Machine-learning estimates, not calculations

[ML-DFT-HSE06] monoclinic ZrO2 (space group P21/c), niobium replacing zirconium adjacent to titanium replacing zirconium (remark: shallow levels aren't counted): (−/2−) thermodynamic transition level below the conduction band edge = 0.55 eV
[ML-DFT-HSE06] β-Si3N4 (space group P63/m), lanthanum replacing silicon adjacent to oxygen replacing nitrogen (remark: shallow levels aren't counted): (+/0) thermodynamic transition level below the conduction band edge = 5.3 eV
[ML-estimated DFT-HSE06] AlAs, gallium replacing aluminum adjacent to an aluminum vacancy (remark: shallow levels aren't counted): (+/0) thermodynamic transition level below the conduction band edge = 2.05 eV
[surrogate DFT-HSE06] α-Al2O3 (space group R-3c), copper interstitial adjacent to the copper interstitial (remark: shallow levels aren't counted): (0/2−) thermodynamic transition level below the conduction band edge = 0.37 eV
[ML-estimated DFT-HSE06] α-quartz SiO2 (space group P3221), oxygen-on-silicon antisite defect adjacent to a silicon vacancy (remark: shallow levels aren't counted): (0/−) thermodynamic transition level below the conduction band edge = 4.13 eV
[surrogate DFT-HSE06] rutile (TiO2), fluorine replacing oxygen adjacent to the nickel interstitial (remark: shallow levels aren't counted): (2+/+) thermodynamic transition level below the conduction band edge = 0.7 eV